Estimates for ideal, clean interfaces

Ag (100) (Fm-3m)/VRh₃ (110) (Pm-3m) junction by estimated r²SCAN+rVV10 -> W_sep 2.9 J/m^2
AuSn (0001) (P6₃/mmc)/SrZnO₂ (001) (Pnma) junction by estimated r²SCAN+rVV10 (remark: this method failed a lab check: work of separation) -> W_sep 1.1 J/m^2
Ca (110) (Fm-3m)/Ta₂O₅ (110) (C2/c) junction by estimated r²SCAN+rVV10 (remark: this method failed a lab check: work of separation) -> W_sep 2.3 J/m^2
C2/m Ni3Sn4(100) on I4/mcm Ta2Ni(101) by estimated r²SCAN+rVV10 -> W_sep 4 J/m^2
PtGe₂ (101) (Pnnm)/Pt₅Se₄ (001) (P2₁/c) junction by estimated r²SCAN+rVV10 -> W_sep 1.3 J/m^2
Fd-3m TiW(111) [bcc (111)] on R-3m YOF(0001) by estimated r²SCAN+rVV10 (remark: this method failed a lab check: work of separation) -> W_sep 1.2 J/m^2
Co₂B (101) (I4/mcm)/NiTe₂ (0001) (P-3m1) junction by estimated r²SCAN+rVV10 -> W_sep 1.9 J/m^2
Ni (100) (Fm-3m)/BiCuS₂ (001) (Pnma) junction by estimated r²SCAN+rVV10 (remark: this method failed a lab check: work of separation) -> W_sep 2.5 J/m^2
Zr₃O (10-11) (R-3c)/LaScO₃ (100) (Pnma) junction by estimated r²SCAN+rVV10 (remark: this method failed a lab check: work of separation) -> W_sep 1.8 J/m^2
Xe (111) (Fm-3m)/Si (110) (Fd-3m) junction by estimated r²SCAN+rVV10 -> W_sep 0.2 J/m^2
P6/mmm SrPd5(10-10) on P63/mmc Hf(0001) by estimated r²SCAN+rVV10 -> W_sep 5 J/m^2
Fd-3m YRh2(111) on Pmmn Cu3Al(100) by estimated r²SCAN+rVV10 -> W_sep 3.2 J/m^2
Nb (110) (Im-3m)/Sc₂Se₃ (001) (Fddd) junction by estimated r²SCAN+rVV10 (remark: this method failed a lab check: work of separation) -> W_sep 1.8 J/m^2
Co (0001) (P6₃/mmc)/ZrS₂ (0001) (P-3m1) junction by estimated r²SCAN+rVV10 (remark: this method failed a lab check: work of separation) -> W_sep 1.3 J/m^2
LaB₆ (111) (Pm-3m)/TiB (101) (Pnma) junction by estimated r²SCAN+rVV10 -> W_sep 2.9 J/m^2
Pnma Fe3C(010) on Pm-3m ScPt(110) by estimated r²SCAN+rVV10 -> W_sep 3.4 J/m^2
La (111) on top of AlN (11−20) by estimated r²SCAN+rVV10 (remark: this method failed its lab check) -> W_sep 2.1 J/m^2
TiSb₂ (101) (I4/mcm)/CoAl (110) (Pm-3m) junction by estimated r²SCAN+rVV10 -> W_sep 2.4 J/m^2
Ni₃Se₂ (10-11) (R32)/GeTe (11-20) (R3m) junction by estimated r²SCAN+rVV10 (remark: this method failed a lab check: work of separation) -> W_sep 1 J/m^2
WC (10-10) (P-6m2)/Pd₇Se₄ (010) (P2₁2₁2) junction by estimated r²SCAN+rVV10 -> W_sep 2.6 J/m^2
P4/mmm CuAu(001) on I4/mmm MoSi2(001) by estimated r²SCAN+rVV10 -> W_sep 3.6 J/m^2
InF₃ (10-14) (R-3c)/ZnO (11-20) (P6₃mc) junction by estimated r²SCAN+rVV10 -> W_sep 1.3 J/m^2
Tl (0001) (P6₃/mmc)/Na₂PtO₂ (011) (Immm) junction by estimated r²SCAN+rVV10 (remark: this method failed a lab check: work of separation) -> W_sep 0.6 J/m^2
MnAs (10-10) (P6₃/mmc)/AlTaO₄ (010) (Pbcn) junction by estimated r²SCAN+rVV10 (remark: this method failed a lab check: work of separation) -> W_sep 0.4 J/m^2
Fm-3m YP(100) on I4/mmm Ba2SnO4(001) by estimated r²SCAN+rVV10 (remark: this method failed a lab check: work of separation) -> W_sep 1.3 J/m^2
YbSi₂ (10-11) (P6/mmm)/Pt₃Te₄ (0001) (R-3m) junction by estimated r²SCAN+rVV10 -> W_sep 0.8 J/m^2
LaMg₃ (111) (Fm-3m)/MoS₂ (0001) (R3m) junction by estimated r²SCAN+rVV10 (remark: this method failed a lab check: work of separation) -> W_sep 1.1 J/m^2
LuVO₄ (100) (I4₁/amd)/ZrSiO₄ (100) (I4₁/amd) junction by estimated r²SCAN+rVV10 -> W_sep 2.1 J/m^2
Sr (111) on top of IrO₂ (101) by estimated r²SCAN+rVV10 (remark: this method has passed no lab check, and failed one on pairs that react) -> W_sep 3.2 J/m^2
InSb (110) (F-43m)/RuSi (100) (P2₁3) junction by estimated r²SCAN+rVV10 -> W_sep 1.7 J/m^2
Ama2 Sr2SnS4(100) on F-43m InAs(110) by estimated r²SCAN+rVV10 -> W_sep 0.7 J/m^2
Bi₂Al₄O₉ (010) (Pbam)/CaF₂ (110) (Fm-3m) junction by estimated r²SCAN+rVV10 -> W_sep 0.5 J/m^2